Na2Rb2KCsH6 (P21/c) / ML-r2SCAN / hole mass 2.33 m_e
Pt3Sn/β-Ga2O3(001) contact / ML-r2SCAN with HSE06 band edges (remark: this method failed a lab check) / electron barrier 1.13 eV
monolayer antimonene in contact with Ti(11-20) / ML-r2SCAN+rVV10 with HSE06 band edges (remark: this method failed a lab check) / electron barrier 1.27 eV
Mg3SeO6 (R3) / ML-r2SCAN / shear modulus 94 GPa